# Estimates from a network trained on simulations for materials that may not exist

ML-r²SCAN run on Cs7KLi12Al4O16 (space group No. 15), 300 K finished: lattice thermal conductivity κl in the absence of isotopic disorder = 1.16 W/(m K)
ML-r²SCAN run on BeZn2Si3As6 (space group No. 2), 300 K finished: lattice thermal conductivity κl in the absence of isotopic disorder = 23.6 W/(m K)
ML-r2SCAN+rVV10 run on aluminium monotelluride (space group No. 187), 300 K finished: lattice thermal conductivity κl in the absence of isotopic disorder = 17.5 W/(m K)
ML-r²SCAN run on Ba2Ag2Be2Si3O11 (space group No. 74), 300 K finished: lattice thermal conductivity κl in the absence of isotopic disorder = 1.84 W/(m K)
ML-r²SCAN run on SrZn(AsO4)(OH) (space group No. 19), 300 K finished: lattice thermal conductivity κl in the absence of isotopic disorder = 2.00 W/(m K)
ML-r²SCAN run on calcium monophosphide (space group No. 187), 300 K finished: lattice thermal conductivity κl in the absence of isotopic disorder = 7.6 W/(m K)
ML-r²SCAN run on K5Na10P5Se8S12 (space group No. 2), 300 K finished: lattice thermal conductivity κl in the absence of isotopic disorder = 0.41 W/(m K)
ML-r2SCAN+rVV10 run on ZnIn2P4 (space group No. 122), 300 K finished: lattice thermal conductivity κl in the absence of isotopic disorder = 10.2 W/(m K)